Values estimated by a neural network (not simulated directly):

S19H12N2O2 (Cm)
functional: ML-r²SCAN+rVV10 shifted to the HSE06 gap
refractive index at 589 nm for light polarized along c: 2.05

titanium monosilicide (210) (FeB type)–CuPd(110) interface
functional: ML-r²SCAN+rVV10
remark: this method failed a lab check
Young's contact angle: 37 degrees